# Estimates from a network trained on simulations for materials that may not exist (not calculations)

According to ML-r2SCAN, Ti₈Nb₄Co₃Ni₃ (space group I422, tetragonal) has a resistivity scaling figure of merit ρλ for the best axis of 16.7 ×10⁻¹⁶ Ω m².
At the ML-r2SCAN level, NpTi₂ (space group I4/mmm, tetragonal) shows a resistivity scaling figure of merit ρλ for the best axis of 11.3 ×10⁻¹⁶ Ω m².
At the ML-r2SCAN level, Ag₂PtGa₃ (space group P6₃/mmc, hexagonal) shows a resistivity scaling figure of merit ρλ for the best axis of 12.8 ×10⁻¹⁶ Ω m².
At the ML-r2SCAN level, Pd₆CaB (space group P4/mmm, tetragonal) shows a resistivity scaling figure of merit ρλ for the best axis of 13.1 ×10⁻¹⁶ Ω m².
At the ML-r2SCAN level, LaYSn2Ir2Pd10 (space group P3m1) shows a resistivity scaling figure of merit ρλ for the best axis of 17.2 ×10⁻¹⁶ Ω m².
At the ML-r2SCAN level, Cu5Ge (space group C2/m) shows a resistivity scaling figure of merit ρλ for the best axis of 7.9 ×10⁻¹⁶ Ω m².
At the ML-r2SCAN+rVV10 level, AgZn₂Te₃ (space group Cc, monoclinic) shows a resistivity scaling figure of merit ρλ for the best axis of 24.4 ×10⁻¹⁶ Ω m².
At the ML-r2SCAN level, Mg₅IrSi₄ (space group P4/mmm, tetragonal) shows a resistivity scaling figure of merit ρλ for the best axis of 9.7 ×10⁻¹⁶ Ω m².
According to ML-r2SCAN, Ti₃Fe₄Ge₅Pt₃ (space group C2/m, monoclinic) has a resistivity scaling figure of merit ρλ for the best axis of 23.6 ×10⁻¹⁶ Ω m².
At the ML-r2SCAN level, Y₂VIr₁₆ (space group P-62m, hexagonal) shows a resistivity scaling figure of merit ρλ for the best axis of 11.3 ×10⁻¹⁶ Ω m².
According to ML-r2SCAN, Er₄CrCu₂Pd₃Pt₂ (space group P4/mmm, tetragonal) has a resistivity scaling figure of merit ρλ for the best axis of 18.1 ×10⁻¹⁶ Ω m².
At the ML-r2SCAN level, SrLi2Mg3Ti3 (space group Cmme) shows a resistivity scaling figure of merit ρλ for the best axis of 24.9 ×10⁻¹⁶ Ω m².
At the ML-r2SCAN level, Na₂Cu₂Zn (space group P4/mbm, tetragonal) shows a resistivity scaling figure of merit ρλ for the best axis of 11.6 ×10⁻¹⁶ Ω m².
According to ML-r2SCAN, BaPt₃B₂ (space group P6/mmm, hexagonal) has a resistivity scaling figure of merit ρλ for the best axis of 8.8 ×10⁻¹⁶ Ω m².
According to ML-r2SCAN, Ba₂In₄Ga₃Mg (space group P-4m2, tetragonal) has a resistivity scaling figure of merit ρλ for the best axis of 21.6 ×10⁻¹⁶ Ω m².
According to ML-r2SCAN, La₂NiRh₃Al₄ (space group P-4m2, tetragonal) has a resistivity scaling figure of merit ρλ for the best axis of 11.8 ×10⁻¹⁶ Ω m².
At the ML-r2SCAN level, Sr₃Co₄Ir₄ (space group Immm, orthorhombic) shows a resistivity scaling figure of merit ρλ for the best axis of 17.0 ×10⁻¹⁶ Ω m².
At the ML-r2SCAN level, InAg₄MoPd₆Au₂ (space group Pmm2, orthorhombic) shows a resistivity scaling figure of merit ρλ for the best axis of 13.9 ×10⁻¹⁶ Ω m².
According to ML-r2SCAN, Hf₃ScFe₈P₈ (space group I4/mmm, tetragonal) has a resistivity scaling figure of merit ρλ for the best axis of 19.6 ×10⁻¹⁶ Ω m².
At the ML-r2SCAN level, Mg₂PdIr (space group I4/mmm, tetragonal) shows a resistivity scaling figure of merit ρλ for the best axis of 11.0 ×10⁻¹⁶ Ω m².
At the ML-r2SCAN level, Ta₂₁V₄Ga₁₄Mo₁₇ (space group R-3m, rhombohedral) shows a resistivity scaling figure of merit ρλ for the best axis of 20.7 ×10⁻¹⁶ Ω m².
According to ML-r2SCAN, Tb₂Sc₃S₇ (space group C2/m, monoclinic) has a resistivity scaling figure of merit ρλ for the best axis of 27.7 ×10⁻¹⁶ Ω m².
At the ML-r2SCAN level, TiYNi₄ (space group Cmcm, orthorhombic) shows a resistivity scaling figure of merit ρλ for the best axis of 15.9 ×10⁻¹⁶ Ω m².
At the ML-r2SCAN level, Mo3IrZn (space group C2/m) shows a resistivity scaling figure of merit ρλ for the best axis of 10.1 ×10⁻¹⁶ Ω m².